Rough figures, taken from calculations and perturbed at random

alpha-GaN, Sn_Ga–Fe_Ga complex by approximate HSE06 => (0/+) thermodynamic transition level above the valence band edge 2.11 eV
diamond cubic Si, v_Si–Te_Si complex by approximate HSE06 => (0/+) thermodynamic transition level above the valence band edge 0.07 eV
wurtzite AlN, v_N–Mg_Al complex by approximate HSE06 => (-/0) thermodynamic transition level above the valence band edge 4.87 eV
theta-Al2O3 (C2/m), v_O–Si_Al complex by approximate HSE06 (remark: Si_Al–v_O(-4) can rearrange into a lower defect; some electrons of Si_Al–v_O(-4) may be the host's own; Si_Al–v_O(-4) may not be converged) => (4-/-) thermodynamic transition level above the valence band edge 6.72 eV
monoclinic HfO2, Sr_Hf center by approximate HSE06 (remark: the host may rearrange around Sr_Hf(+1); the host may rearrange around Sr_Hf(0)) => (0/+) thermodynamic transition level above the valence band edge 0.67 eV